Mn4H10Cl4NbO2 (P21); ML-r²SCAN+rVV10 shifted to the HSE06 gap; zero-frequency electronic refractive index 1.90